HgBiP [No. 2]
functional: ML-r2SCAN+rVV10
rms Fermi velocity: 9.7 ×10⁵ m/s

ZrNi2Ga6 [No. 164]
functional: ML-r²SCAN
rms Fermi velocity: 6.07 ×10⁵ m/s

MgRh4Ir5 [No. 123]
functional: ML-r²SCAN
rms Fermi velocity: 4.84 ×10⁵ m/s

Pd3Zn2Al2 [No. 12]
functional: ML-r²SCAN
rms Fermi velocity: 9.2 ×10⁵ m/s

La6Au2Ge [Pnnm]
functional: ML-r²SCAN
rms Fermi velocity: 2.02 ×10⁵ m/s

Zr3Sb2P [No. 139]
functional: ML-r²SCAN
rms Fermi velocity: 5.25 ×10⁵ m/s

Ru9Al3B8 [No. 1]
functional: ML-r²SCAN
rms Fermi velocity: 2.81 ×10⁵ m/s

Sc10RhAl3 [No. 194]
functional: ML-r²SCAN
rms Fermi velocity: 1.52 ×10⁵ m/s

EuMg5Sb4 [No. 164]
functional: ML-r2SCAN+rVV10
rms Fermi velocity: 2.04 ×10⁵ m/s

Pd4AuAg5 [No. 123]
functional: ML-r²SCAN
rms Fermi velocity: 9.0 ×10⁵ m/s

Y3Co5B2 [No. 127]
functional: ML-r²SCAN
rms Fermi velocity: 2.59 ×10⁵ m/s

Sc2Hf3Ti3Ru8 [No. 221]
functional: ML-r²SCAN
rms Fermi velocity: 7.42 ×10⁵ m/s

LaScGa2 [No. 123]
functional: ML-r²SCAN
rms Fermi velocity: 5.25 ×10⁵ m/s

LiRh2Zn2 [No. 12]
functional: ML-r²SCAN
rms Fermi velocity: 5.16 ×10⁵ m/s

Y2CoAu [No. 123]
functional: ML-r²SCAN
rms Fermi velocity: 5.43 ×10⁵ m/s

PtCuAgIn [No. 216]
functional: ML-r²SCAN
rms Fermi velocity: 11.4 ×10⁵ m/s

Mg13Ta2Be2Ru8 [Cmmm]
functional: ML-r²SCAN
rms Fermi velocity: 3.69 ×10⁵ m/s

BaMg2Bi6Ir2Pt [I-42m]
functional: ML-r2SCAN+rVV10
rms Fermi velocity: 4.39 ×10⁵ m/s

ScFeCoSn2 [No. 119]
functional: ML-r²SCAN
rms Fermi velocity: 3.45 ×10⁵ m/s

MgCo [No. 63]
functional: ML-r²SCAN
rms Fermi velocity: 5.26 ×10⁵ m/s

SrNiPtIn5 [No. 44]
functional: ML-r²SCAN
rms Fermi velocity: 7.66 ×10⁵ m/s

CaRuGe [No. 189]
functional: ML-r²SCAN
rms Fermi velocity: 3.29 ×10⁵ m/s

U2Co3Al9 [No. 63]
functional: ML-r²SCAN
rms Fermi velocity: 2.09 ×10⁵ m/s

Sn3Co8Ir [No. 156]
functional: ML-r²SCAN
rms Fermi velocity: 2.77 ×10⁵ m/s